Machine-learning estimates, not calculations

Calculations on Ca on Si's site next to interstitial Na in α-quartz SiO2 (space group P3221) with ML-estimated HSE06 (remark: shallow levels aren't counted) yield a transition level above valence band (0/-1) of 2.22 eV. Calculations on interstitial Mn (Mn_i) diffusion in monoclinic ZrO2 (q=0) with estimated r2SCAN yield a migration barrier of 2.49 eV. With ML-estimated HSE06, we obtain for the complex formed by a substitutional Ca impurity at the Al site and a substitutional Ge impurity at the Al site in rhombohedral LaAlO3 a binding energy (positive if they attract) (Ca_Al(-1) + Ge_Al(0) → Ca_Al–Ge_Al(-1)) of 0.03 eV. With ML-estimated HSE06, we obtain for the complex formed by a substitutional Hf impurity at the Mo site and a substitutional La impurity at the Mo site in 2H-MoS2 a binding energy (positive if they attract) (Hf_Mo(0) + La_Mo(+1) → Hf_Mo–La_Mo(+1)) of 0.78 eV. Calculations on the complex formed by a substitutional Pd dopant and an interstitial Mn atom in diamond cubic Si with estimated HSE06 yield a binding energy (positive if they attract) (between neutral defects) of 1.56 eV. Calculations on the complex formed by a substitutional Ca impurity at the Hf site and a substitutional P impurity at the O site in monoclinic HfO2 (space group P21/c, monoclinic) with surrogate HSE06 yield a binding energy (positive if they attract) (between neutral defects) of 4.13 eV. With surrogate HSE06, we obtain for the complex formed by a substitutional Ba dopant and an interstitial K atom in diamond-cubic Ge a binding energy (positive if they attract) (between neutral defects) of 0.88 eV. Calculations on the complex formed by a substitutional Li impurity at the Zn site and a substitutional Y impurity at the Zn site in zinc blende ZnS (space group F-43m, cubic) with ML-estimated HSE06 yield a binding energy (positive if they attract) (between neutral defects) of 3.78 eV.